Machine-learning estimates, not calculations

ditellurium pentoxide (001) with a VIr3(111) overlayer / ML-r2SCAN+rVV10 (remark: this method failed a lab check: work of separation) / ideal work of separation 1.98 J m-2
lead bromide (001) with a TbMg(111) overlayer / ML-r2SCAN+rVV10 (remark: this method failed a lab check: work of separation) / ideal work of separation 2.02 J m-2
hexagonal molybdenum ditelluride (0001) with a potassium antimonide (10-11) overlayer / ML-r2SCAN+rVV10 / ideal work of separation 0.33 J m-2
TaMoN(001) with a V8N(110) overlayer / ML-r2SCAN+rVV10 / ideal work of separation 3.85 J m-2
germanium(110) with a V3B4(001) overlayer / ML-r2SCAN+rVV10 (remark: this method failed a lab check: work of separation) / ideal work of separation 3.79 J m-2
RbYS2(10-14) with a platinum manganese (110) overlayer / ML-r2SCAN+rVV10 (remark: this method failed a lab check: work of separation) / ideal work of separation 1.17 J m-2
Pd(111) on WO3(−101) (monoclinic tungsten trioxide structure) / ML-r2SCAN+rVV10 (remark: this method failed a lab check: a work of adhesion's change between two substrates) / ideal work of separation 0.58 J m-2
erbium(0001) with a NdCd(110) overlayer / ML-r2SCAN+rVV10 / ideal work of separation 2.19 J m-2
manganese arsenide (10-10) with a ZrRh3(111) overlayer / ML-r2SCAN+rVV10 / ideal work of separation 2.83 J m-2
P63/mmc Ti3SiC2(0001) on P6/mmm HfB2(10-11) / ML-r2SCAN+rVV10 / ideal work of separation 4.18 J m-2
Ti2InN(0001) with a trichromium silicide (111) overlayer / ML-r2SCAN+rVV10 / ideal work of separation 5.32 J m-2
AgScSe2(10-14) with a zirconium digermanide (001) overlayer / ML-r2SCAN+rVV10 (remark: this method failed a lab check: work of separation) / ideal work of separation 1.4 J m-2